Estimates from a network trained on simulations for materials that may not exist (not simulated directly)

| crystal | symmetry | system | theory | result |
|---|---|---|---|---|
| monolayer SnS2 on NbN(100) | - | - | ML-r²SCAN+rVV10 | Wad (unrelaxed) 2.91 J/m^2 |
| orthorhombic Be2GeAs4 | Pnma | T = 300 K | ML-DFT (r2SCAN) | lattice thermal conductivity without isotope scattering 24.6 W/m-K |
| hexagonal La10As3Te3 | P-62m | (10-10) slab | ML-r²SCAN+rVV10 | surface energy σ 0.89 J/m^2 |
| hexagonal Sc6TiBi2Sb3As2 | P-62m | - | ML-DFT (r2SCAN) | bulk modulus K 76 GPa |